Machine-learning estimates, not calculations

ML-r²SCAN+rVV10 gives ScB12(110) [Fm-3m] on a RuAl(110) [Pm-3m] substrate a work of separation of 4.76 J/m².

ML-r²SCAN+rVV10 gives AuBr(001) [P42/ncm] on a RuSi(100) [P213] substrate a work of separation of 0.67 J/m².

ML-r²SCAN+rVV10 gives YAlO3(100) with a Ba(110) overlayer (remark: this method failed a lab check: a work of adhesion's change between two substrates) a work of separation of 0.94 J/m².

ML-r²SCAN+rVV10 gives P4/mbm V3B2(201) on I41/amd YSi2(001) a work of separation of 3.36 J/m².

ML-r²SCAN+rVV10 gives Co2Al9(001) [P21/c] on an AgBr(100) [Fm-3m] substrate (remark: this method failed a lab check: work of separation) a work of separation of 1.19 J/m².

ML-r²SCAN+rVV10 gives ScPt(111) [Pm-3m] on a TiSi2(021) [Cmcm] substrate a work of separation of 3.07 J/m².

ML-r²SCAN+rVV10 predicts that PtSi(011) [Pnma] on a SiTe2(10-10) [P-3m1] substrate has a work of separation of 1.16 J/m².

ML-r²SCAN+rVV10 predicts that YB4(100) [P4/mbm] on a Mo2C(101) [Pbcn] substrate has a work of separation of 3.8 J/m².

ML-r²SCAN+rVV10 predicts that MgAu(110) [Pm-3m] on a NbGe2(10-10) [P6222] substrate has a work of separation of 1.88 J/m².

ML-r²SCAN+rVV10 predicts that RuSi(110) with a Li(110) overlayer (remark: this method has passed no lab check, and failed one on pairs that react) has a work of separation of 2.11 J/m².

ML-r²SCAN+rVV10 gives P6322 Ni3N(11-21) on Fm-3m Au(111) a work of separation of 2.88 J/m².

ML-r²SCAN+rVV10 predicts that MgIn2S4(100) [Fd-3m] on a NaCl(100) [Fm-3m] substrate has a work of separation of 0.25 J/m².

ML-r²SCAN+rVV10 gives Y3Ge4(001) [Cmcm] on a Pt5Se4(001) [P21/c] substrate a work of separation of 1.85 J/m².

ML-r²SCAN+rVV10 predicts that CaF2(110) [Fm-3m] on a Li2AgSb(110) [F-43m] substrate has a work of separation of 0.96 J/m².

ML-r²SCAN+rVV10 predicts that Cs2S3(110) [Cmc21] on a BaS3(101) [P-421m] substrate has a work of separation of 0.53 J/m².

ML-r²SCAN+rVV10 predicts that Fm-3m Pd(111) on R-3m MoB2(10-14) has a work of separation of 3.91 J/m².